compound, space group, method, interband ε2 (1 eV)
Y₂Ag₅Al₅, "Pmmm, #47", ML-r²SCAN, 19.1
LaNiPdSnAs, "P4/nmm, #129", ML-r²SCAN, 26.1
Cu2AuGe, P4/mmm, ML-r²SCAN, 34.6
Cu₃Sn₂As₃Pb₂Se₇, "P-6m2, #187", ML-r2SCAN+rVV10, 7.2
Mn₂VS₄, "Pnma, #62", ML-r2SCAN+rVV10, 8.6
SrP₂InAl, "I4mm, #107", ML-r²SCAN, 4.16
Y₂NiZnC, "P4/mmm, #123", ML-r²SCAN, 19.7
Zn3Ge, P63/mmc, ML-r²SCAN, 60
Ni₂SbPtIr₂Al₂, "P-4m2, #115", ML-r²SCAN, 27.6
CaIn₁₂Zn₅, "Immm, #71", ML-r²SCAN, 82
Ge3FeIr4, Im-3m, ML-r²SCAN, 29.5
ordered Zr₀.₅Ti₀.₅AgSn, "P3m1, #156", ML-r²SCAN, 30.1
Ca₄Ge₂Bi₇As₄, "Cmmm, #65", ML-r2SCAN+rVV10, 43.6
TbMn₄Fe₈B₂Pt₂Rh₂, "R-3m, #166", ML-r²SCAN, 39.9
La₃In₁₆Sn, "R3m, #160", ML-r²SCAN, 76
Ag₂ZnAl, "Cm, #8", ML-r²SCAN, 22.0
MgSc₂Fe₃Cu₃, "C2/m, #12", ML-r²SCAN, 38.7
Ba3In2Al2, C2/m, ML-r²SCAN, 21.1
LaAu₁₁Zn, "C2/m, #12", ML-r²SCAN, 48.1
LaRh₆GeAs₃, "P-6m2, #187", ML-r²SCAN, 24.4
Ca₂NiCu₃Sb₄, "P-4m2, #115", ML-r²SCAN, 16.9
GaNiAl, Cmcm, ML-r²SCAN, 21.7
ScHf₂Rh₃, "Pca2₁, #29", ML-r²SCAN, 24.9
SrSn₄, "Cmcm, #63", ML-r²SCAN, 57
CaRuSb₂, "P4/nmm, #129", ML-r²SCAN, 21.9
Zr₃VMn₂C₂, "P3m1, #156", ML-r²SCAN, 33.7
Nb₃Si₂Ni₁₂Pt₁₈Au₃, "C2/m, #12", ML-r²SCAN, 53.6
LaZn5Ta2, Immm, ML-r²SCAN, 37.7
LaYN₂, "P4/mmm, #123", ML-r²SCAN, 5.46
Y₂Ti₂Al₇VRh₄, "P4/mmm, #123", ML-r²SCAN, 34.8
Ca2IrCu, Amm2, ML-r²SCAN, 26.8
Ag₆Zn₅, "C2/m, #12", ML-r²SCAN, 38.7